Estimates, from a fitted model

compound | ML-estimated mean atomic volume [Å³ per atom]
GaAgCl4 = 27.1
Ag<sub>6</sub>H<sub>2</sub>N<sub>2</sub>IO = 16.19
Ag<sub>3</sub>B<sub>6</sub>I<sub>0.9</sub>Cl<sub>0.1</sub>O<sub>10</sub> = 12.03
GdGe4H2O6 = 14.39
Y<sub>5</sub>Co<sub>4</sub>Si<sub>14</sub> (P2<sub>1</sub>/c) = 16.11
C<sub>7</sub>H<sub>6</sub>IOP<sub>3</sub> = 14.34
ordered K<sub>0.5</sub>Li<sub>0.5</sub>LaF<sub>4</sub> = 14.30
K<sub>2</sub>V<sub>2</sub>H<sub>7</sub>BC<sub>2</sub>O<sub>13</sub> = 10.84
TmRu<sub>2</sub>Si<sub>2</sub> = 16.10
La4N2O3 = 17.68
V<sub>3</sub>CrS<sub>9</sub> (Cc) = 19.20
H<sub>12</sub>C<sub>20</sub>Se<sub>2</sub>S<sub>2</sub>O<sub>4</sub> = 11.69
CaKCoF<sub>6</sub> = 14.90
H<sub>2</sub>SAsClF<sub>10</sub> = 14.12
SmFe3Cu4O10 = 10.61
In<sub>0.44</sub>Ga<sub>0.56</sub>As = 24.8
SCl<sub>2</sub>O<sub>2</sub> (Pnma) = 21.5
Li<sub>4</sub>Mn<sub>2</sub>SnGe<sub>4</sub>Se<sub>13</sub> = 24.8
Sm<sub>3</sub>Re<sub>0.99</sub>Os<sub>0.01</sub>O<sub>8</sub> = 13.12
Dy2Al = 25.8
NdSm4Pt = 30.1
Re<sub>8</sub>Co<sub>20</sub>O<sub>19</sub> = 10.72
CdAsH<sub>8</sub>C<sub>6</sub>BrO<sub>3</sub> = 12.14
Gd<sub>2</sub>GeMoO<sub>8</sub> = 12.48
Ba<sub>2</sub>Te<sub>3</sub> = 39.2
Cl<sub>0.1</sub>O<sub>0.9</sub> = 15.38
KAuS2O6 (P21/c) = 15.57
CsZnAs = 30.6
Si<sub>3</sub>TeAs<sub>2</sub>O<sub>12</sub> = 13.57
Ge0.86Sn0.14Te = 28.0
InH8Cl2OF5 = 12.75
YRu = 19.60